To the reader: each result here is what a machine-learned model estimates the named functional would give, not a calculation or measurement. Some random noise has been added.

With estimated r2SCAN, the segregation energy (energy change on moving the dopant from inside the semiconductor to its most stable interface site) for Co at an interstitial site at the Si(111) face beneath a layer of V3Pt (remark: an idealized interface) is about -2.2 eV.
For the relaxed work of adhesion of a film of Tl(0001) on ζ-Fe2N-type Mo2C(110) with H at a dose of 3.3e14 cm^-2 at the interface (remark: this method has passed no lab check, and failed one on pairs that react), estimated r2SCAN+rVV10 yields about 1.85 J/m².
For a single Nb atom replacing Ti in the first coordination shell of the Bi_O substitutional defect in anatase TiO2 (remark: all defects neutral), the pair binding energy expected from estimated HSE06 is 0.9 eV.
For the binding energy (energy released when two neutral defects form a neutral pair) of a single H interstitial and the Cl interstitial side by side in La2O3, estimated HSE06 yields 3.2 eV.
For the pairing energy (isolated neutral defects minus neutral pair, positive if bound) for Ge (Fd-3m) containing a single N atom replacing Ge and substitutional Zn as nearest neighbours, the estimated HSE06 value is 1.6 eV.
In this work, the relaxed work of separation (cost per unit area of detaching the film, with the impurity on the more favourable face) for Co(0001) bonded to ζ-Fe2N-type Mo2C(101) with 1.4e15 B atoms per square centimetre in between (remark: not checked against measurements) at the estimated r2SCAN level is 4.4 J/m².
Modelling an extra Cr atom between lattice sites trapped by the vacancy-dopant cluster P3V in Ge with estimated HSE06, one finds that the capture energy (drop in energy on adding one neutral interstitial to the neutral cluster) is about 3.6 eV.
For reference, the estimated HSE06 cluster binding energy (isolated neutral vacancy and dopants minus the neutral cluster) for a monovacancy with three Ga and one S substituted in its first shell in Si is about 6.4 eV.
